Estimates, from a fitted model

# ML-estimated band-gap energy [electron volts]; ML-estimated incompressibility [gigapascals]; ML-estimated volume per atom [Å³/atom]; ML-estimated H_V [HV]
CeCrSe₂O 0.64 96 18.54 509
Zr0.25Ti0.75O2 3.40 177 10.72 953
Sn₀.₃Ca₀.₇S 2.35 55 23.8 258
Nd₂VCuO₆ 1.14 150 11.92 885
rhombohedral NaIn₀.₉Se₂Ga₀.₁ (space group R3̄m, rhombohedral) 2.60 39.8 23.8 131
Sr₃RhCoO₆ 0.73 127 13.39 770
Ti₂N₂O 1.50 197 11.14 1232
Si₄Ru 0.65 158 14.76 1015
Er₂Zr₀.₈Si₁.₂O₇ 5.71 163 12.22 1051
Te0.25Ge0.75I2 2.10 13.9 39.3 79
Ta2CuPS10 1.60 26.8 22.9 268
tetragonal Mn(BiO₂)₂ (space group P4₂/mbc, tetragonal) 2.20 54 16.22 282
Ag₂BiF₅ 3.50 47.0 14.88 116
BaFeGeS4 1.83 39.1 24.5 239
Cd₀.₉₉₉₁V₀.₀₀₀₉Se 1.76 53 28.1 77
LiBaCO3F 6.67 54 13.80 297
In0.05Bi5.95GeSe10 0.50 43.7 27.6 112
Zn2Sn3Hg12Ir4S26 1.45 56 22.4 176
ZrPbSe₀.₁S₂.₉ 1.45 40.7 23.7 167
BaSr₂B₂O₆ 5.83 70 14.10 485
Cs₂AgP(FBr₂)₂ 2.84 17.8 29.4 128
gallium trihydride 5.73 8.8 13.24 180
Na₃P₃Rb₂Si 1.86 26.0 25.9 271
Si(SO₃)₂ 6.77 24.1 13.46 534
BiTeBr0.9I0.1 0.57 22.2 34.4 84
Mg₂SbN₃ 2.76 116 13.39 884
Tl4V2S11 1.52 23.9 24.8 110
In2.55Bi0.45BWO9 3.32 135 12.04 690
Rb2SrNb2Se11 1.48 19.1 29.3 147
AlSb₀.₇As₀.₃ 1.63 62 26.9 454
I₄.₉₅Br₀.₀₅Re 0.74 11.8 37.9 87
GaBi₃O₆ 2.88 76 15.08 475